# Output of a DFT surrogate for materials that may not exist

crystal & space group & functional & remark & estimated minimum vertical band gap in the presence of SOC [eV] \\
\hline
NaAc$_2$NbO$_6$ & P2$_1$/c & ML-DFT (r2SCAN) & - & 4.18 \\
CsLiTlBr$_3$ & P2$_1$/m & ML-hybrid DFT (HSE06) & - & 4.18 \\
Li$_2$YLaTe$_4$ & P2/m & ML-hybrid DFT (HSE06) & - & 1.45 \\
CaB$_2$C$_2$ & P4/mbm & ML-hybrid DFT (HSE06) & - & 1.28 \\
NaTlSrO$_3$ & C2/c & ML-DFT (r2SCAN) & - & 1.48 \\
VOF4 & P212121 & ML-r2SCAN+rVV10 & - & 1.93 \\
Pu(AsS$_4$)I & C2/m & ML-DFT (r2SCAN) & - & 0.50 \\
Bi$_4$PdO$_7$ & C2/m & ML-hybrid DFT (HSE06) & - & 1.64 \\
monoclinic CeRb$_2$Se$_3$ & No. 12 & ML-hybrid DFT (HSE06) & - & 1.85 \\
B2TeSeF2 & P1 & ML-hybrid DFT (HSE06) & - & 3.02 \\
Na$_2$TlAcBr$_6$ & R3 & ML-hybrid DFT (HSE06) & - & 4.68 \\
AsNSe2Cl6 & Immm & ML-r2SCAN+rVV10 & - & 1.58 \\
MgCa$_2$PbCl$_8$ & P2/m & ML-r2SCAN+rVV10 & - & 3.91 \\
BaScS$_6$ & P-1 & ML-r2SCAN+rVV10 & - & 1.46 \\
SrAcBSe$_4$ & C2/m & ML-hybrid DFT (HSE06) & - & 2.66 \\
Rb$_3$BiCa$_2$O$_6$ & C2/m & ML-hybrid DFT (HSE06) & - & 3.31 \\
Y$_3$WO$_6$(BO$_3$) & P6$_3$ & ML-DFT (r2SCAN) & - & 3.88 \\
K2Al2Si7N12 & P31 & ML-DFT (r2SCAN) & - & 4.49 \\
Sr$_2$DyPaO$_6$ & P2$_1$/c & ML-DFT (r2SCAN) & 4f levels left out & 3.59 \\
K4Ag4BrF15 & Cm & ML-DFT (r2SCAN) & - & 1.13 \\
InSiTe$_3$ & P-31m & ML-hybrid DFT (HSE06) & - & 1.13 \\
PaBr4Cl & I4/m & ML-hybrid DFT (HSE06) & - & 3.04 \\
BaSnCS & Pbcm & ML-r2SCAN+rVV10 & - & 1.08 \\
Ca$_2$Ag$_3$AsO$_6$ & Cmc2$_1$ & ML-hybrid DFT (HSE06) & - & 2.21 \\